ML-r²SCAN+rVV10 predicts that the monoclinic As₂Te₃ (001)/tetragonal BaTiO₃ (100) interface (remark: this method failed a lab check) has a work of interfacial separation of 0.43 J m-2.
ML-r²SCAN+rVV10 gives non-crystalline Zn–In–W–O (39 at.% Zn, 5.1 at.% In, 2.3 at.% W and 53.6 at.% O) (remark: a learned potential made the glass) a density of 5.95 g/cc.
ML-r²SCAN predicts that amorphous SiO2/HfO2 with an oxide layer of 75% Po and 25% Al (remark: a learned potential made the glass; this method failed a lab check; the HfO2 is largely crystalline) has a ΔV_th of -0.754 V.
ML-r²SCAN gives Re/InGaP₂ (001) an interfacial energy of 1.02 J m-2.
ML-HSE predicts that the (110) face of Ag₂SiF₆ in Fm3̄m (from the bulk band edges) has an ionisation energy of 8.88 eV.
ML-r²SCAN predicts that In-doped Cu at 450 K has a Gibbs free energy of grain boundary segregation of -0.57 eV.
ML-r²SCAN+rVV10 predicts that a neutral Se vacancy in K2Te3GeSe6 in R-3m (Se-rich) has a defect formation energy of 0.80 eV.
ML-r²SCAN predicts that Hf₂TiScB₄ in P6̄m2 has a ρ(300 K) of 28.7 μΩ cm.
an ML model of a dielectric-dependent hybrid+SOC predicts that the LaGaO₃/CaHfO₃ heterojunction grown on GdScO₃(001) (remark: this method failed a lab check) has a valence band offset ΔE_v (positive if lower in CaHfO₃) of 0.40 eV.
ML-r²SCAN gives the (104) face of Co₅AlSi₂ in P4/mmm a surface energy of 2.07 J m-2.
ML-r²SCAN+rVV10 gives SrIn2As2 in P2/m (at 300 K) a k_L (no isotope scattering) of 3.6 W/(m K).
ML-r²SCAN+rVV10 with HSE06 band edges predicts that F-43m AlSb(110) on I-42d CuGaSe2(103) has a valence band offset ΔE_v (positive if lower in CuGaSe₂) of 0.27 eV.
an ML model of a dielectric-dependent hybrid+SOC gives the AgTaₓSb₁₋ₓO₃ (x = 0.25)/PbTiO₃ heterojunction grown on Sr₀.₅Ca₀.₅HfO₃(001) (remark: this method failed a lab check) a valence band offset ΔE_v (positive if lower in PbTiO₃) of -0.66 eV.
ML-r²SCAN+rVV10 gives the VTe₂/PdS₂ monolayer junction an ideal work of separation (unrelaxed) of 0.29 J m-2.
ML-r²SCAN predicts that MgB₂/AlP (110) has an interfacial energy of 1.06 J m-2.
ML-r²SCAN gives La₇Mg₁₃Cu₄Au₄ in P4/mmm an intraband plasma frequency of 2.86 eV.
an ML model of a dielectric-dependent hybrid+SOC gives the KNbO₃/NaTaO₃ heterojunction grown on LaGa₀.₂₅Sc₀.₇₅O₃(001) (remark: this method failed a lab check) a valence band offset ΔE_v (positive if lower in NaTaO₃) of 0.25 eV.
ML-r²SCAN gives In₅Bi₃ in I4/mcm a G-modulus of 6.9 GPa.
ML-r²SCAN+rVV10 with HSE06 band edges gives a trigonal CaI₂ (0001)/orthorhombic BaCu₂Se₂ (100) junction a valence band offset ΔE_v (positive if lower in BaCu₂Se₂) of -2.49 eV.
ML-r²SCAN with HSE06 band edges gives a Zn atom occupying a Hf lattice site in HfSnO₄ in Cmmm (growth conditions most conducive to defect formation) (remark: further charges may be stable) a midgap formation energy of 2.12 eV.
ML-r²SCAN predicts that Mo₄RhB₄ in P4̄m2 has a formation energy from the elements of -0.44 eV atom⁻¹.
ML-r²SCAN+rVV10 predicts that the (100) face of Ru₂P₂Se in P2₁/c has a WF of 4.99 eV.
ML-r²SCAN gives ThHf₇O₁₆ in P4₂/mmc a static dielectric constant κ of 38.9.
ML-r²SCAN gives Ra₂CdWO₆ in C2/m a hole effective mass m_p* of 1.82 m_0.